Surrogate-model predictions

film of α-Ta(110) on tetragonal FeF2(101) / ML-predicted r2SCAN+rVV10 (remark: this method failed a lab check: work of separation) / ideal work of separation: 2.2 J/m²
film of body-centered cubic Ra(100) on monoclinic InNbO4(110) / ML-predicted r2SCAN+rVV10 (remark: this method failed a lab check: work of separation) / ideal work of separation: 2.3 J/m²